Estimates for ideal, clean interfaces

| crystal | method | remark | work of separation W_sep [J m-2] |
|---|---|---|---|
| Ag(111)/SnWO₄(010) | ML-predicted r2SCAN+rVV10 | this method failed a lab check: work of separation | 0.6 |
| ZnPdF₆(011̄2)/Ca₃VN₃(100) | ML-predicted r2SCAN+rVV10 | - | 4.8 |
| Al(110)/MgCu₂(110) | ML-predicted r2SCAN+rVV10 | - | 3.1 |
| NbSe₃(001)/Li₂Se(110) | ML-predicted r2SCAN+rVV10 | this method failed a lab check: work of separation | 0.4 |
| Pnma SrHfO3(010) on I4/mmm Ba3In2O6(001) | ML-predicted r2SCAN+rVV10 | - | 2.8 |
| TaO₂(101)/FeNi₃(111) | ML-predicted r2SCAN+rVV10 | - | 2.9 |
| Rh(111) on La2SiO5(−101) (X1 oxyorthosilicate structure) | ML-predicted r2SCAN+rVV10 | this method failed a lab check: a work of adhesion's change between two substrates | 1.4 |
| NbSb₂(101̄)/ScPt₃(111) | ML-predicted r2SCAN+rVV10 | - | 2.3 |